Output of a DFT surrogate for real and hypothetical materials (not simulated directly):

K3Na2GaAsP17 [No. 1] | ML-r2SCAN meta-GGA | bulk modulus K: 16.5 GPa